{"compound": "Pb2MgOsO6", "space_group": "I4/m, #87", "method": "ML-DFT (r2SCAN)", "energy of formation [eV per atom]": -1.6}
{"compound": "Np2H2SeS", "space_group": "P-3m1, #164", "method": "ML-DFT (r2SCAN)", "energy of formation [eV per atom]": -1.5}